Crystal	Functional	Remark	Estimated Tauc gap [eV]
a-Ge51Si28Te21	ML-r2SCAN with HSE06's shift	a learned potential made the glass; this method failed a lab check	0.6